Machine-learning estimates, not calculations

Within ML-predicted r²SCAN+rVV10, hexagonal Hf(10-10) covered by hexagonal TaSi<sub>2</sub>(10-11) is found to have a work of separation W<sub>sep</sub> of 4.22 J/m2.

P63/mmc Zr(10-10) on Pm-3m TiRe(110) was studied in ML-predicted r²SCAN+rVV10, where its work of separation W<sub>sep</sub> equals 4.57 J/m2.

Within ML-predicted r²SCAN+rVV10, P-6m2 WC(10-11) on Pm-3m HoMg(100) is found to have a work of separation W<sub>sep</sub> of 3.43 J/m2.

Within ML-predicted r²SCAN+rVV10, bct In(001) covered by tetragonal Zr<sub>2</sub>Si(001) is found to have a work of separation W<sub>sep</sub> of 2.64 J/m2.